Estimates, from a fitted model

ML-estimated Young's modulus [GPa]
YTeN3 is 94
Ti2Y3C2O3 is 220
strontium barium niobium oxide (Sr₀.₉₅Ba₀.₀₅Nb₂O₆) is 159
hafnium tungsten carbide (Hf₀.₉₅W₀.₀₅C) is 449
Y₀.₁₄Zr₀.₈₆ intermetallic is 95
Fe₃NCl is 111
Mn₀.₉₉N₀.₉₇O₀.₀₁ is 280
RbSm(CrO4)2 is 51